These calculated values have been blurred a little, so none is exact.

Checked the approximate DFT (r2SCAN) relative energy when substituting for Si in the bulk-like region of Si (main interface site = 0) for N in place of Ge or Si at the interface of Si0.5Ge0.5 on Si(001) (1.69×10¹⁴ per cm²) (remark: another sort of site lies lower; the alloy is an ordered stand-in) and got about 0.2 eV.
Question: For the silicon–vacancy pair moving on the copper sublattice in Cu (Fm-3m, fcc), what is the maximum saddle-point energy of jumps in which the solute moves in approximate DFT (r2SCAN)? Answer: about 1.15 eV.
When a-Ti<sub>0.50</sub>Si<sub>0.50</sub>/Si contact sample #11 with Si-site Sn in the film (site #1, neighbors 6 × Ti, 2 × Si) is treated with approximate HSE06 with spin–orbit coupling, the segregation energy relative to the bulk is about 0.9 eV.
The approximate hybrid DFT (HSE06) result for the E(0/-) - E<sub>VBM</sub> of a silicon–boron defect pair (Si<sub>C</sub>–B<sub>C</sub>) in 4H-SiC is about 1.51 eV.
For the B-for-Ga or B-for-In substitution at the heterointerface of In<sub>0.25</sub>Ga<sub>0.75</sub>N on (0001)-oriented GaN (impurity sheet density 2.85×10¹⁴ cm⁻²), approximate DFT (r2SCAN) gives the interfacial segregation energy relative to bulk GaN as about -0.61 eV.
Using approximate hybrid DFT (HSE06), we find that the binding energy E<sub>b</sub> ((V<sub>O</sub>–V<sub>Si</sub>)<sup>3-</sup> from V<sub>O</sub><sup>0</sup> + V<sub>Si</sub><sup>3-</sup>, positive = bound) for a silicon–oxygen divacancy (V<sub>Si</sub>–V<sub>O</sub>) in Si<sub>2</sub>N<sub>2</sub>O (Cmc2<sub>1</sub>) (remark: v_O–v_Si(-3) may not be converged; v_Si(-3) may not be converged; v_Si can rearrange into a lower defect) is 2.6 eV.
According to approximate hybrid DFT (HSE06), the E<sub>CBM</sub> - E(+/0) for a silicon–sulfur defect pair (Si<sub>C</sub>–S<sub>C</sub>) in 4H-SiC (P6<sub>3</sub>mc) equals about 0.46 eV.
According to approximate PBE0, the E(0/-) - E<sub>VBM</sub> for Al on Zr's site next to Sr on Hf's site in HfZrO4 (Pc, an ordered alloy) (remark: the host may rearrange around Al_Zr–Sr_Hf(0); the host may rearrange around Al_Zr–Sr_Hf(-1)) equals 1.9 eV.
[approximate r2SCAN+rVV10] The interfacial work of separation for a TaC (100)/hexagonal C (0001) junction is about 0.11 J/m2.
Density functional theory with approximate PBE0 puts the E(+/-) - E<sub>VBM</sub> for a silicon–germanium defect pair (Si<sub>N</sub>–Ge<sub>Si</sub>) in beta-Si<sub>3</sub>N<sub>4</sub> (remark: Ge_Si–Si_N(+1) can rearrange into a lower defect; the host may rearrange around Ge_Si–Si_N(+1); Ge_Si–Si_N can rearrange into a lower defect) at 2.8 eV.
This section concerns the Bi impurity in Au at T = 750 K, whose grain boundary segregation free energy in approximate DFT (r2SCAN) is about -0.6 eV.
The approximate hybrid DFT (HSE06) result for the binding energy E<sub>b</sub> (neutral defects, positive = bound) of S on P's site next to Zn on In's site in zinc-blende InP (F-43m) is about 1.8 eV.
Our approximate hybrid DFT (HSE06) estimate of the migration energy barrier E<sub>m</sub> parallel to the (0 0 1) plane for Pt<sub>i</sub> migration in GaN (P6<sub>3</sub>mc, wurtzite, q = 0) is 0.84 eV.
With approximate DFT (r2SCAN), the 3D migration barrier for Pd migration by the interstitial mechanism in Y3Al5O12 (Ia-3d, garnet, charge 0) is about 0.1 eV.
